Machine-learning estimates, not calculations

* film of Pnnm NiSb2 (010) on Cmcm YGe (010): surrogate r2SCAN+rVV10 work of separation 1.79 J/m²
* film of I41md NbP (001) on P4/mmm NbRu (111): surrogate r2SCAN+rVV10 work of separation 4.52 J/m²